Estimates from a network trained on simulations for real and hypothetical materials.

- amorphous Mg44Al35Si21 oxide: an ML model of a learned potential density 2.8 g/cm³
- monolayer MoSSe (S side down) on ZrSiSe: ML-r2SCAN+rVV10 with HSE06 band edges (remark: this method failed a lab check) electron barrier 0.6 eV
- Tl3Ce2YS6 (C2/m): ML-r2SCAN+rVV10 predicted band gap 0.8 eV
- Ba0.5Ca0.5Sn0.5Ti0.5O3/PbZr0.5Hf0.5O3 on YInO3(001): an ML model of a dielectric-dependent hybrid with spin–orbit coupling (remark: this method failed a lab check) electron barrier from the first layer into the second -0.5 eV